Surrogate-model predictions

| Compound | Space group | Case | Theory | Migration barrier [eV] |
|---|---|---|---|---|
| diamond-cubic Si | Fd3̄m | interstitial As diffusion, triply positive | surrogate r2SCAN | 1.43 |
| Au | Fm-3m | vanadium migration by the vacancy mechanism, fcc, on Au's site, paired with a vacancy of Au | ML-r2SCAN | 0.58 |
| rock salt TiC | Fm3̄m | interstitial He diffusion | surrogate r2SCAN | 1.02 |
| ZrO2 | P21/c | C migration by the vacancy mechanism, monoclinic, on O's site, paired with a vacancy of O, charge -2 | ML-estimated HSE06 | 2.92 |
| orthorhombic YF₃ | Pnma | interstitial Lu diffusion, triply positive | ML-predicted r2SCAN | 2.13 |
| zinc blende GaSb | F4̄3m | interstitial Si diffusion, net charge 0 | ML-r2SCAN | 0.67 |
| zinc blende InP | F4̄3m | migration of the I_P–V_P pair, singly negative | surrogate r2SCAN | 2.57 |
| SiO2 | P3221 | Cr migration by the interstitial mechanism, α-quartz, charge +1 | estimated r2SCAN | 0.34 |
| Y3Al5O12 | Ia-3d | N migration by the interstitial mechanism, garnet, charge +1 | ML-predicted r2SCAN | 1.24 |
| ZnS | F-43m | Br migration by the interstitial mechanism, zinc-blende, charge +3 | surrogate r2SCAN | 1.17 |
| SiC | F-43m | Cr migration by the vacancy mechanism, 3C, on C's site, paired with a vacancy of C, charge +1 | ML-estimated r2SCAN | 5.41 |
| zinc blende BN | F4̄3m | interstitial Ru diffusion, net charge 0 | surrogate r2SCAN | 1.64 |
| bixbyite In₂O₃ | Ia3̄ | interstitial Mo diffusion, net charge +4 | ML-estimated r2SCAN | 1.68 |
| NiSi | Pnma | Sr migration by the vacancy mechanism, orthorhombic, on Si's site, paired with a vacancy of Si | ML-r2SCAN | 2.16 |
| rhombohedral YOF | R3̄m | interstitial Re diffusion, doubly positive | ML-predicted HSE06 | 1.92 |
| GeO2 | P3121 | vanadium migration by the interstitial mechanism, α-quartz, charge +5 | ML-predicted HSE06 | 1.21 |
| zinc blende ZnSe | F4̄3m | interstitial Zr diffusion, singly positive | ML-predicted r2SCAN | 1.46 |
| fcc Al | Fm3̄m | interstitial O diffusion | ML-r2SCAN | 0.96 |
| polar orthorhombic HfO₂ | Pca2₁ | interstitial C diffusion, net charge 0 | estimated HSE06 | 1.42 |
| HfSiO4 | I41/amd | Mo migration by the interstitial mechanism, zircon-type, charge +3 | ML-HSE06 | 1.11 |
| diamond-cubic C | Fd3̄m | interstitial O diffusion, net charge 0 | ML-predicted r2SCAN | 3.6 |
| Al2O3 | C2/m | Ba migration by the interstitial mechanism, θ-phase, charge +2 | estimated r2SCAN | 1.21 |
| wurtzite AlN | P6₃mc | interstitial Si diffusion, doubly negative | surrogate r2SCAN | 1.34 |
| rock salt TaC | Fm3̄m | migration of the Sc_C–V_C pair | ML-r2SCAN | 4.4 |